Surrogate-model predictions

formula  system  theory  result
litharge-type SnO  C on the O site next to a N atom at an interstitial site  estimated HSE06  binding energy for E_F pinned at the conduction band's bottom 0.92 eV
β-Ga2O3  nearest-neighbour pair of the Mg_Ga substitutional defect and La occupying one Ga site  surrogate HSE06  binding energy for all-neutral constituents 0.38 eV